Learned estimates of DFT results for known or invented materials

With ML-r2SCAN with HSE06 band edges, we obtain for α-Ga2O3(0001) covered by La3Sn7 (remark: this method failed a lab check) an Ec − EF at the interface of 0.5 eV. With ML-r²SCAN, we obtain for a neutral Pd vacancy defect in La2RhPdAu (R3c) (at the Pd-rich extreme) a defect formation enthalpy ΔHf of 1.5 eV. Calculations on melt-quenched amorphous Si0.63Ta0.2Y0.17OxNy (N/(N+O) = 0.3) with an ML model of a learned potential yield a mass density (ρ) of 4.3 g/cm^3. With ML-r2SCAN+rVV10, we obtain for Au(001) on N-ended Ti3AlN(111) (antiperovskite structure) (remark: this method failed a lab check) a W_sep of 2.8 J/m^2. Calculations on the (0001) face of Pr2MgNiO6 (R-3) with ML-r²SCAN (remark: 4f levels left out) yield an ionization potential (IP) of 5.1 eV. Calculations on Al substituting for Zn in Mg5ZnO6 (C2/m) with ML-r2SCAN with HSE06 band edges (remark: further charges may be stable) yield a (+1/0) level relative to the valence band maximum of 5.5 eV. With ML-r2SCAN with HSE06 band edges, we obtain for H-terminated diamond(111) covered by NiGe (remark: this method failed a lab check) an Ec − EF at the interface of 4.8 eV. With ML-r²SCAN, we obtain for Y11Mg14Zn4Rh3Au2 (R-3) an intraband plasma frequency of 2.5 eV. With ML-r2SCAN on a learned potential's paths, we obtain for Ba vacancy hopping in Ba2Nb2SO10 (Pbca) (ion charge: 2, path: the easiest) a migration barrier Em of 1.4 eV. With ML-r²SCAN, we obtain for AlN(0001) covered by Nb3Pb a specific interfacial energy of 2.0 J/m^2. Calculations on the interface between Ag3Pt and HfSiO4, with 4.5 interfacial O atoms per nm² with ML-r²SCAN (remark: a learned potential made the glass; this method failed a lab check) yield an effective metal work function of 5.9 eV. Calculations on amorphous Hf0.7Lu0.3O1.85 on 4H-SiC with ML-r2SCAN with hybrid band edges (remark: a learned potential made the glass; this method failed a lab check) yield a conduction band offset (Hf0.7Lu0.3O1.85 minus 4H-SiC) of 0.7 eV. With ML-r²SCAN, we obtain for the (010) face of BaSc6NbIn3 (Cm) an electron work function of 3.3 eV. Calculations on a film of Na(110) on Ta-terminated TaB2(0001) with ML-r2SCAN+rVV10 (remark: this method failed a lab check) yield a W_sep of 1.5 J/m^2. Calculations on melt-quenched amorphous Zn0.64Al0.2W0.13Mg0.03O1.36 with ML-r2SCAN+rVV10 (remark: a learned potential made the glass) yield an E-modulus of 88 GPa. With an ML model of the study of a defect (r2SCAN+rVV10, against HSE06's band edges), we obtain for interstitial H in Cs3GeTe3 (C2/c) (remark: further charges may be stable) a formation energy of the defect with the Fermi level at mid-gap, under growth conditions that favour it of 1.5 eV.